Estimates for ideal, clean interfaces

| Crystal | Theory | Remark | Work of separation [J/m²] |
|---|---|---|---|
| body-centered tetragonal In (110) covered by trigonal Ti$_6$O (0001) | ML-r²SCAN+rVV10 | - | 2.7 |
| body-centered tetragonal In (101) covered by cubic ScSb (100) | ML-r²SCAN+rVV10 | - | 0.8 |
| rock-salt NiO (100) covered by tetragonal PrOI (001) | ML-r²SCAN+rVV10 | - | 0.4 |
| cubic SrTe (100) covered by hexagonal Hf$_5$Ge$_3$ (10-10) | ML-r²SCAN+rVV10 | this method failed a lab check: work of separation | 1.3 |
| I4/mmm TiAl3(001) on Cmc21 Sr2Nb2O7(010) | ML-r²SCAN+rVV10 | this method failed a lab check: work of separation | 1.6 |
| tetragonal CuGaSe$_2$ (103) covered by fcc Al (100) | ML-r²SCAN+rVV10 | this method failed a lab check: work of separation | 1.2 |
| P63/mmc Zr3Al3C5(0001) on Fd-3m Si(111) | ML-r²SCAN+rVV10 | this method failed a lab check: work of separation | 2.8 |
| monoclinic BiO$_2$ (100) covered by orthorhombic ScGe$_2$ (010) | ML-r²SCAN+rVV10 | this method failed a lab check: work of separation | 4.6 |
| rhombohedral RbHoSe$_2$ (10-14) covered by orthorhombic Cu$_3$Sn (100) | ML-r²SCAN+rVV10 | this method failed a lab check: work of separation | 0.7 |
| Pnma HfSi(001) on Pm-3m ZrRu(100) | ML-r²SCAN+rVV10 | - | 4.6 |
| hexagonal SrPd$_5$ (0001) covered by tetragonal TaO$_2$ (110) | ML-r²SCAN+rVV10 | - | 1.9 |
| cubic KMgF$_3$ (110) covered by cubic LuS (100) | ML-r²SCAN+rVV10 | this method failed a lab check: work of separation | 1.1 |